# Predictions of a model fitted to DFT for possibly hypothetical materials (not calculations)

Crystal  Method  Remark  Result
Mg0.125Cd0.875S/Al0.125In0.875P heterojunction, strained to Ge (110)  ML-HSE06 with spin–orbit coupling  this method failed a lab check  valence band discontinuity ΔEv (positive if higher in Cd0.875Mg0.125S) -1.07 eV
In0.1875Ga0.8125As0.625Sb0.375/AlSb0.125As0.875 heterojunction, strained to InP (001)  ML-HSE06 with spin–orbit coupling  this method failed a lab check  valence band discontinuity ΔEv (positive if higher in In0.1875Ga0.8125As0.625Sb0.375) 0.64 eV
AlSb0.125As0.875/AlAs heterojunction, strained to InP (110)  ML-HSE06 with spin–orbit coupling  this method failed a lab check  valence band discontinuity ΔEv (positive if higher in AlAs0.875Sb0.125) 0.17 eV
In0.875Al0.125As/In0.3125Al0.6875As0.25Sb0.75 on InAs(001)  ML-HSE06 with spin–orbit coupling  this method failed a lab check  valence band discontinuity ΔEv (positive if higher in In0.875Al0.125As) -0.32 eV
Al0.4375In0.5625As/Al0.5In0.5As heterojunction, strained to InAs (110)  ML-HSE06 with spin–orbit coupling  this method failed a lab check  valence band discontinuity ΔEv (positive if higher in In0.5625Al0.4375As) 0.02 eV
Mg0.6875Hg0.3125Se/Cd0.5625Mg0.4375S0.25Se0.75 heterojunction, strained to GaSb (001)  ML-HSE06 with spin–orbit coupling  this method failed a lab check  valence band discontinuity ΔEv (positive if higher in Hg0.3125Mg0.6875Se) 0.16 eV
Al0.6875Ga0.3125P/AlP0.625Sb0.375 on GaSb(001)  ML-HSE06 with spin–orbit coupling  this method failed a lab check  valence band discontinuity ΔEv (positive if higher in Al0.6875Ga0.3125P) -0.22 eV
Al0.375In0.625P/In0.5Al0.25Ga0.25P heterojunction, strained to GaAs (001)  ML-HSE06 with spin–orbit coupling  this method failed a lab check  valence band discontinuity ΔEv (positive if higher in In0.625Al0.375P) 0.00 eV
GaSb/Ga0.75Al0.25Sb heterojunction, strained to InSb (001)  ML-HSE06 with spin–orbit coupling  this method failed a lab check  valence band discontinuity ΔEv (positive if higher in GaSb) 0.11 eV
InP0.0625As0.9375/Al0.6875In0.3125P heterojunction, strained to GaAs (110)  ML-HSE06 with spin–orbit coupling  this method failed a lab check  valence band discontinuity ΔEv (positive if higher in InAs0.9375P0.0625) 1.17 eV
In0.5625Al0.4375As0.25P0.75/Cd0.4375Zn0.5625Se heterojunction, strained to InP (001)  ML-HSE06 with spin–orbit coupling  this method failed a lab check  valence band discontinuity ΔEv (positive if higher in In0.5625Al0.4375As0.25P0.75) 0.39 eV
In0.5Ga0.5As0.9375Sb0.0625/In0.75Al0.1875Ga0.0625As0.75Sb0.25 on InP(110)  ML-HSE06 with spin–orbit coupling  this method failed a lab check  valence band discontinuity ΔEv (positive if higher in In0.5Ga0.5As0.9375Sb0.0625) -0.27 eV
Si0.625Ge0.25Sn0.125/Sn0.125Si0.875 heterojunction, strained to Si0.5Ge0.5 (001)  ML-HSE06 with spin–orbit coupling  this method failed a lab check  valence band discontinuity ΔEv (positive if higher in Si0.625Ge0.25Sn0.125) 0.20 eV
Al0.9375Ga0.0625As0.875P0.125/Sn heterojunction, strained to Si (001)  ML-HSE06 with spin–orbit coupling  this method failed a lab check  valence band discontinuity ΔEv (positive if higher in Al0.9375Ga0.0625As0.875P0.125) -1.33 eV
In0.375Al0.125Ga0.5As0.8125P0.1875/AlSb0.1875As0.8125 heterojunction, strained to AlP0.8125Sb0.1875 (001)  ML-HSE06 with spin–orbit coupling  this method failed a lab check  valence band discontinuity ΔEv (positive if higher in In0.375Al0.125Ga0.5As0.8125P0.1875) 0.15 eV
InAs/Zn0.4375Cd0.3125Mg0.25Se0.5625Te0.4375 heterojunction, strained to InP (001)  ML-HSE06 with spin–orbit coupling  this method failed a lab check  valence band discontinuity ΔEv (positive if higher in InAs) 0.58 eV